Surrogate-model predictions

Nb on Hf's site next to S on O's site in HfO2 (Pca21) was studied in surrogate hybrid DFT (HSE06), where its binding energy (Nb_Hf^{3-} + S_O^{0} -> (Nb_Hf–S_O)^{3-}, positive means attraction) equals 1.11 eV.